Machine-learning estimates, not calculations

estimated HSE06 run on C-type scandium(III) oxide, Zr_{Sc}-Li_{Sc} associate finished: pairing energy (positive if bound) for neutral pair from neutral constituents = 4.53 eV